Estimates for ideal, clean interfaces

Fm-3m Rh(111) on Pnma GeSe(001) | surrogate r²SCAN+rVV10 (remark: this method failed a lab check: work of separation) | ideal work of separation 1.94 J m-2
hexagonal Os(0001)/orthorhombic Ti₉Se₂(100) stack | surrogate r²SCAN+rVV10 | ideal work of separation 5.06 J m-2
trigonal CaCd₂Sb₂(011̄1)/tetragonal CdZnTe₂(001) [zincblende (100)] stack | surrogate r²SCAN+rVV10 | ideal work of separation 0.28 J m-2
rhombohedral LaAlO₃(112̄0)/SiC(110) (F4̄3m) stack | surrogate r²SCAN+rVV10 | ideal work of separation 3.3 J m-2
orthorhombic Au₂O₃(100)/rhombohedral GeSb₂Te₄(0001) stack | surrogate r²SCAN+rVV10 | ideal work of separation 1.04 J m-2
cubic ZnSe(111)A/SnSe(100) (Pnma) stack | surrogate r²SCAN+rVV10 | ideal work of separation 0.37 J m-2
Cmcm TiSi2(010) on R-3m Ba2NF(0001) | surrogate r²SCAN+rVV10 (remark: this method failed a lab check: work of separation) | ideal work of separation 1.26 J m-2
tetragonal Mo₅Si₃(110)/cubic Mo₃Ga(110) stack | surrogate r²SCAN+rVV10 | ideal work of separation 5.24 J m-2
P-62m Pd2Ge(11-21) on Fddd RuGa2(111) | surrogate r²SCAN+rVV10 (remark: this method failed a lab check: work of separation) | ideal work of separation 2.62 J m-2
tetragonal Ti₂N(110)/orthorhombic TlF₃(010) stack | surrogate r²SCAN+rVV10 (remark: this method failed a lab check: work of separation) | ideal work of separation 7.58 J m-2
cubic ThN(100)/tetragonal Cu₂CdSiTe₄(110) stack | surrogate r²SCAN+rVV10 (remark: this method failed a lab check: work of separation) | ideal work of separation 1.14 J m-2
Sb(0001) on top of MgF₂(101) (rutile structure) | surrogate r²SCAN+rVV10 (remark: this method failed a lab check: a work of adhesion's change between two substrates) | ideal work of separation 0.24 J m-2
tetragonal YB₄(100)/tetragonal V₃B₂(100) stack | surrogate r²SCAN+rVV10 | ideal work of separation 3.55 J m-2
orthorhombic PtGe₂(101)/tetragonal ZrSiO₄(100) stack | surrogate r²SCAN+rVV10 (remark: this method failed a lab check: work of separation) | ideal work of separation 0.81 J m-2
cubic CdSe(110)/orthorhombic LaGaO₃(001) stack | surrogate r²SCAN+rVV10 | ideal work of separation 0.74 J m-2
P-3m1 CaZn2P2(0001) on Cmc21 Cs2Se3(110) | surrogate r²SCAN+rVV10 | ideal work of separation 0.43 J m-2